Estimated by a model fitted to DFT

Cmcm Pd3S(001) on P212121 GeF2(100) was studied in ML-estimated r2SCAN+rVV10 (remark: this method failed a lab check: work of separation), where its W_sep equals 0.82 J/m^2.
Within ML-estimated r2SCAN+rVV10, TiGa3(001) covered by niobium carbide (100) is found to have a W_sep of 2.36 J/m^2.
Within ML-estimated r2SCAN+rVV10, VTc(111) covered by Ta2Ni(110) is found to have a W_sep of 5.25 J/m^2.
Within ML-estimated r2SCAN+rVV10, P63/mmc Nb2GaC(0001) on P63/mmc Ti2AlN(0001) is found to have a W_sep of 5.96 J/m^2.
Within ML-estimated r2SCAN+rVV10, Fm-3m ThSe(100) on Fm-3m Al(111) is found to have a W_sep of 1.49 J/m^2.
Within ML-estimated r2SCAN+rVV10, Ca3GeO(110) covered by MgAl2Se4(0001) is found to have a W_sep of 0.43 J/m^2.
Within ML-estimated r2SCAN+rVV10, dicobalt silicide (001) covered by vanadium aluminum carbide (0001) is found to have a W_sep of 5.27 J/m^2.
P63/mmc Hf(0001) on Im-3m Ta(110) was studied in ML-estimated r2SCAN+rVV10, where its W_sep equals 4.32 J/m^2.
Within ML-estimated r2SCAN+rVV10, P63/mmc Ti2AlN(0001) on Fm-3m Cu(100) is found to have a W_sep of 4.52 J/m^2.
Within ML-estimated r2SCAN+rVV10, P21/m TaSe3(10-2) on Pm-3n W(110) is found to have a W_sep of 2.39 J/m^2.
Zr2Se(010) covered by lutetium(0001) was studied in ML-estimated r2SCAN+rVV10, where its W_sep equals 2.84 J/m^2.
Within ML-estimated r2SCAN+rVV10, strontium stannate (010) covered by copper tantalum telluride (110) is found to have a W_sep of 0.6 J/m^2.
neodymium disulfide (100) covered by terbium arsenide (100) was studied in ML-estimated r2SCAN+rVV10 (remark: this method failed a lab check: work of separation), where its W_sep equals 1.32 J/m^2.
niobium(110) covered by TaNi2(001) was studied in ML-estimated r2SCAN+rVV10, where its W_sep equals 4.52 J/m^2.
Fm-3m Co2FeAl(110) on P4/nmm BiOCl(001) was studied in ML-estimated r2SCAN+rVV10 (remark: this method failed a lab check: work of separation), where its W_sep equals 0.48 J/m^2.
Within ML-estimated r2SCAN+rVV10, potassium phosphide (10-10) covered by BaAg5(0001) (remark: this method failed a lab check: work of separation) is found to have a W_sep of 0.79 J/m^2.
Within ML-estimated r2SCAN+rVV10, Pm-3m TiRu(100) on Pm-3m ScAl3(111) is found to have a W_sep of 4.26 J/m^2.
cadmium oxide (100) covered by gallium phosphide (100) was studied in ML-estimated r2SCAN+rVV10, where its W_sep equals 1.24 J/m^2.
Within ML-estimated r2SCAN+rVV10, sodium bismuthate (0001) covered by NdPt2(111) (remark: this method failed a lab check: work of separation) is found to have a W_sep of 3.74 J/m^2.
Within ML-estimated r2SCAN+rVV10, iridium trifluoride (0001) covered by potassium telluride (111) is found to have a W_sep of 1.14 J/m^2.
CaZn2As2(10-11) covered by tetragonal lead titanate (100) was studied in ML-estimated r2SCAN+rVV10, where its W_sep equals 1.15 J/m^2.
I4/mcm Nb5Ge3(110) on Cmcm MgTi2O5(001) was studied in ML-estimated r2SCAN+rVV10 (remark: this method failed a lab check: work of separation), where its W_sep equals 1.96 J/m^2.
lithium fluoride (100) covered by molybdenum monocarbide (10-10) was studied in ML-estimated r2SCAN+rVV10 (remark: this method failed a lab check: work of separation), where its W_sep equals 0.43 J/m^2.
Zr(0001) on LaAlO3(10−14) (rhombohedral perovskite structure) was studied in ML-estimated r2SCAN+rVV10 (remark: this method failed a lab check: a work of adhesion's change between two substrates), where its W_sep equals 2.42 J/m^2.
ScRh3(111) covered by lanthanum dihydride (110) was studied in ML-estimated r2SCAN+rVV10, where its W_sep equals 2.14 J/m^2.
Within ML-estimated r2SCAN+rVV10, Re(0001) on ZrC(110) (rock salt structure) (remark: this method has passed no lab check, and failed one on pairs that react) is found to have a W_sep of 4.92 J/m^2.
rhodium(100) covered by thallium(10-10) was studied in ML-estimated r2SCAN+rVV10, where its W_sep equals 2.87 J/m^2.
Ca3Ti2O7(110) covered by molybdenum mononitride (11-20) was studied in ML-estimated r2SCAN+rVV10 (remark: this method failed a lab check: work of separation), where its W_sep equals 1.77 J/m^2.
the interface between CuPd(110) and vanadium monoboride (111) (CrB structure) was studied in ML-estimated r2SCAN+rVV10 (remark: this method has passed no lab check, and failed one on pairs that react), where its W_sep equals 4.07 J/m^2.
Within ML-estimated r2SCAN+rVV10, copper germanium telluride (010) covered by PdCoO2(01-12) is found to have a W_sep of 1.13 J/m^2.
the interface between copper(001) and dititanium nitride (110) (anti-rutile structure) was studied in ML-estimated r2SCAN+rVV10 (remark: this method has passed no lab check, and failed one on pairs that react), where its W_sep equals 3.28 J/m^2.
Within ML-estimated r2SCAN+rVV10, iron platinum (100) covered by Zr2Se(100) is found to have a W_sep of 3.39 J/m^2.